Approximate values: calculated results with some random noise added.

The conduction band offset (GaP less Si) that approximate r2SCAN meta-GGA assigns to the interface of GaP on Si(001) is 0.30 eV.
For the In$_{0.5}$Ga$_{0.5}$P-on-GaAs(001) heterointerface, the approximate HSE06 hybrid DFT conduction band offset (In0.5Ga0.5P less GaAs) is about 0.1 eV.
For the GaAs/Ge(110) interface, the conduction band offset (GaAs less Ge) expected from approximate HSE06 hybrid DFT is about -0.04 eV.
The predicted conduction band offset (InAs less GaSb) for the InAs-on-GaSb(001) heterointerface, using approximate r2SCAN meta-GGA, is about -0.77 eV.
The approximate HSE06 hybrid DFT number for the conduction band offset (Al0.25Ga0.75N less GaN) of the Al$_{0.25}$Ga$_{0.75}$N-on-GaN(0001) heterointerface is 0.22 eV.
Note that the approximate HSE06 hybrid DFT conduction band offset (Ge less Si) for the Ge/Si(110) interface is -0.23 eV.
System: the AlN-on-GaN(0001) heterointerface; functional: approximate HSE06 hybrid DFT; conduction band offset (AlN less GaN): about 1.4 eV.
Within the approximate HSE06 hybrid DFT approximation, the conduction band offset (In0.5Al0.5P less In0.5Ga0.5P) for the In$_{0.5}$Al$_{0.5}$P-on-In$_{0.5}$Ga$_{0.5}$P(001) heterointerface takes the value 0.32 eV.
For the interface of Ge on Si0.25Ge0.75(001) (remark: the alloy is an ordered stand-in), the approximate r2SCAN meta-GGA conduction band offset (Ge less Si0.25Ge0.75) is 0.1 eV.
Checked the approximate r2SCAN meta-GGA conduction band offset (Al0.25Ga0.75N less GaN) for the interface of Al0.25Ga0.75N on GaN(0001) and got about 0.2 eV.
Evaluating the conduction band offset (AlAs less GaAs) for the AlAs-on-GaAs(001) heterointerface with approximate HSE06 hybrid DFT gives 0.2 eV.
The conduction band offset (In0.5Al0.5As less In0.5Ga0.5As) for the In$_{0.5}$Al$_{0.5}$As-on-In$_{0.5}$Ga$_{0.5}$As(001) heterointerface, according to approximate r2SCAN meta-GGA, is 0.73 eV.
The approximate r2SCAN meta-GGA functional places the conduction band offset (Al0.25Ga0.75As less GaAs) for the interface of Al0.25Ga0.75As on GaAs(001) at about 0.10 eV.
Note that the approximate r2SCAN meta-GGA conduction band offset (Si less Si0.75Ge0.25) for the interface of Si on Si0.75Ge0.25(001) (remark: the alloy is an ordered stand-in) is -0.04 eV.
The conduction band offset (GaAs less Ge) for the GaAs/Ge(001) interface, according to approximate r2SCAN meta-GGA, is -0.08 eV.
